# Learned estimates of DFT results for materials that may not exist (not simulated directly)

compound	space group	system	method	remark	result
single-layer MoS2 in contact with Mg(10-10)	-	-	ML-r2SCAN+rVV10 with HSE06 band edges	this method failed a lab check	Schottky barrier Φ_n 0.35 eV
Ba(110) coating on ZrSiO4(101)	-	-	ML-r2SCAN+rVV10	this method failed a lab check	W_sep 1.46 J/m²
amorphous In2Ti2O7 on Ga2AsSb	-	-	ML-r2SCAN with hybrid band edges	a learned potential made the glass; this method failed a lab check	conduction-band offset ΔE_c (barrier for electrons) 0.87 eV
SiGe(110) covered by Nb2AlC	-	-	ML-r²SCAN	-	interfacial energy 0.43 J/m²
Al(001) on TaC(110) (rock salt structure)	-	-	ML-r2SCAN+rVV10	this method failed a lab check	W_sep 3.63 J/m²
K2Si3Ni2Ag3F21	P-1	-	ML-r2SCAN+U	-	ΔE_f -2.82 eV atom⁻¹
SrBi2Se4	R-3m	-	ML-r²SCAN	-	ΔE_f -0.97 eV atom⁻¹
Tl2SiO5	Pnma	-	ML-r2SCAN+U	-	predicted energy band gap 0.80 eV
GaBO3	R-3c	-	ML-r²SCAN	-	conduction-band effective mass 0.50 m_e
Sn2PdO6	Cmmm	(010) surface	ML-RPBE	-	energy of oxygen adsorption with the revised Perdew–Burke–Ernzerhof (RPBE) functional 3.34 eV
La4AlZn3Co2Ge4C2	Immm	-	ML-r²SCAN	-	predicted energy band gap 0.00 eV
In(101) on LaInO3(001) (orthorhombic perovskite structure)	-	-	ML-r2SCAN+rVV10 with HSE06 band edges	-	Schottky barrier Φ_n 1.37 eV